Crystal  Space group  Case  Method  Remark  Result
cubic CoSi2 (111) contact on rhombohedral MgPSe3 (0001)  -  -  ML-r2SCAN+rVV10 with HSE06 band edges  this method failed a lab check  ΦBn 1.38 eV
CaZn2MnH8  P-3m1, No. 164  -  ML-r2SCAN  -  hole effective mass 3.05 m_e
Ca2Al2Zn3Cu4  Fmmm, No. 69  -  ML-r2SCAN  -  plasma frequency 5.52 eV
non-crystalline (Ta2O5)0.348(SiO2)0.582(Y2O3)0.071  -  -  an ML model of a learned potential  -  density 4.94 g/cc
BaV8O4F33  P2_1, No. 4  (001) surface plane, from the bulk band edges  ML-HSE06  -  IP 9.95 eV
amorphous La53Si39Sr8 oxide  -  -  ML-r2SCAN with HSE06's shift  a learned potential made the glass; this method failed a lab check  predicted Tauc gap 5.93 eV
CaWO4  P-1, No. 2  (101) surface plane  ML-r2SCAN  -  IP 7.03 eV
La3B5O12  P1  temperature: 300  ML-r2SCAN  -  isotopically pure average lattice thermal conductivity at 300 K (r2SCAN, BTE) 4.4 W/(m K)